Estimates from a network trained on simulations for real and hypothetical materials (not first-principles results).

Task: estimate the ML-DFT-r2SCAN result for rhombohedral C33Ti28 [R3m].
Answer: estimated band gap Eg 0.0 eV

Q: What does ML-r²SCAN+rVV10 give for SnAs4S7 [R-3]?
A: The effective mass of a hole (m*h) is 1.1 m₀.